Estimated by a model fitted to DFT

## film of cubic SrHg(110) on L12 ThRh₃(111)
estimated r2SCAN+rVV10 results
interfacial work of separation: 2.2 J/m²

## film of hexagonal Zn(0001) on P-AuBr(001)
estimated r2SCAN+rVV10 results
remark: this method failed a lab check: work of separation
interfacial work of separation: 0.33 J/m²

## Pm-3m TbZn(110) on Pm-3m NiAl(110)
estimated r2SCAN+rVV10 results
interfacial work of separation: 2.63 J/m²

## F-43m SiC(110) on F-43m CdTe(110)
estimated r2SCAN+rVV10 results
interfacial work of separation: 0.94 J/m²